{"compound": "InSb0.0625As0.9375/InSb0.4375As0.5625 interface, pseudomorphic on InAs(001)", "method": "ML-HSE06 + spin-orbit coupling", "remark": "this method failed a lab check", "band offset VBM(InAs0.9375Sb0.0625) − VBM(InAs0.5625Sb0.4375) [eV]": -0.39}
{"compound": "GaSb0.0625As0.9375/AlAs interface, pseudomorphic on AlAs(001)", "method": "ML-HSE06 + spin-orbit coupling", "remark": "this method failed a lab check", "band offset VBM(GaAs0.9375Sb0.0625) − VBM(AlAs) [eV]": 0.70}
{"compound": "MgTe0.8125S0.1875/CdS0.125Se0.25Te0.625 interface, pseudomorphic on CdTe(001)", "method": "ML-HSE06 + spin-orbit coupling", "remark": "this method failed a lab check", "band offset VBM(MgS0.1875Te0.8125) − VBM(CdS0.125Se0.25Te0.625) [eV]": -0.43}
{"compound": "Ga0.8125In0.1875As/Si0.1875Ge0.6875Sn0.125 interface, pseudomorphic on InP(001)", "method": "ML-HSE06 + spin-orbit coupling", "remark": "this method failed a lab check", "band offset VBM(In0.1875Ga0.8125As) − VBM(Si0.1875Ge0.6875Sn0.125) [eV]": -0.44}